Values estimated by a neural network for possibly hypothetical materials (not simulated directly).

With ML-r2SCAN meta-GGA, we obtain for La5YNi2Ge3Pd (space group Cm) a shear elastic modulus of 25.2 GPa.
With ML-r²SCANh, we obtain for monoclinic SnNa₄O₈ (space group C2/m) a total (electronic + ionic) dielectric constant of 6.53.
Calculations on Rh8Sn (space group Immm) with ML-r2SCAN meta-GGA yield a plasma energy ħω_p of 4.56 eV.
With ML-r²SCAN+U, we obtain for monoclinic Pb₂SnCo₂MnLa₂O₁₂ (space group C2/m) a CBM effective mass of 1.23 m0.
Calculations on the triclinic Mo₄Gd₂O₁₅(001) surface (space group P1̄) with ML-RPBE yield an energy of hydrogen adsorption with the revised Perdew–Burke–Ernzerhof (RPBE) functional of -0.09 eV.
With ML-HSE06 hybrid DFT, we obtain for Li2MgC3 (space group P-4n2) a predicted energy band gap of 2.22 eV.
Calculations on monoclinic MoV₂C₃ (space group C2/m) with ML-r2SCAN meta-GGA yield a formation energy per atom of -0.34 eV per atom.
With ML-r²SCAN+D3, we obtain for a-Se₅₃Ge₂₇Si₁₁Sb₉ (remark: a learned potential made the glass) a predicted Eg excluding tail states of 1.57 eV.
Calculations on the (010) surface of Be2CdS3 (space group Fdd2) with ML-r2SCAN meta-GGA yield an IP of 6.52 eV.
Calculations on V on H-terminated diamond(110) with ML-r²SCAN with HSE06 band edges (remark: this method failed a lab check) yield an n-type SBH of 4.90 eV.
Calculations on the triclinic SrFe₂P₄Se₁₄(001) surface (space group P1̄) (from the bulk band edges) with ML-HSE06 hybrid DFT yield an IP of 6.10 eV.
With ML-r2SCAN meta-GGA, we obtain for amorphous Mg91H9 at 2.230 g/cm³ (remark: a learned potential made the glass) an εs of 14.0.